## PbSnO3–Na0.5K0.5SbO3 heterointerface grown on BiAl0.75Sc0.25O3(001)
an ML model of a dielectric-dependent hybrid with spin–orbit coupling results
remark: this method failed a lab check
conduction-band offset (K0.5Na0.5SbO3 minus PbSnO3): -1.78 eV

## Nb3Pt/ZnSe(001) stack
ML-r2SCAN with HSE06 band edges results
remark: this method failed a lab check
electron barrier height: 1.27 eV

## amorphous As-S-Ge-Se (28 at.% S, 22 at.% Ge and 13 at.% Se, balance As)
ML-r2SCAN+rVV10 results
remark: a learned potential made the glass
modulus of elasticity: 23.7 GPa

## AlBN2 (I-42d, tetragonal), (110)-oriented surface
ML-r²SCAN results
E_vac − E_VBM: 5.97 eV

## NaBaP3O9 (P212121), Cl on O's site, in the growth that favours it most
ML-r2SCAN with HSE06 band edges results
remark: further charges may be stable
midgap formation energy: 1.63 eV

## NiPt2In (P4/mmm, tetragonal)
ML-r²SCAN results
formation energy per atom: -0.38 eV/atom

## ZrC(100)/monolayer WSSe (S side down)
ML-r2SCAN+rVV10 with HSE06 band edges results
remark: this method failed a lab check
electron barrier height: 0.20 eV

## P6_3mc AlN(11-20) on top of P-3m1 TiS2(0001)
ML-r2SCAN+rVV10 with HSE06 band edges results
valence-band offset (AlN minus TiS2): -0.92 eV

## SrTi2O5 (Pmmn, orthorhombic), (010)-oriented surface
ML-r²SCAN results
γ_surf: 0.90 J/m²

## Ba3SrCa2W2O12 (P1, triclinic)
ML-r²SCAN results
low-frequency dielectric constant: 26.5

## Sc3InC (Pm-3m, cubic), pair of In_Sc and Sc_In antisite defects, charge: 0
ML-r²SCAN results
formation energy of a pair of neighbouring anti-site defects: 5.98 eV

## FeH4C4O4 (C2/c, monoclinic)
ML-r²SCAN results
r2SCAN electronic dielectric constant: 2.98

## Zr3Zn16SiN16 (P4/nmm, tetragonal), silicon-on-nitrogen antisite
ML-r2SCAN with HSE06 band edges results
remark: further charges may be stable
charge-state transition level (+/0) referenced to the VBM: 1.05 eV

## Ra2PrBiSe3O3 (P-1)
ML-r²SCAN results
formation energy per atom: -2.13 eV/atom

## Y2ScSbO7 (Imma, orthorhombic)
ML-r²SCAN results
formation energy per atom: -3.24 eV/atom

## ZnCo12Ni6Sn3Ge2 (R3m, rhombohedral)
ML-r²SCAN results
estimated electronic band gap: 0.00 eV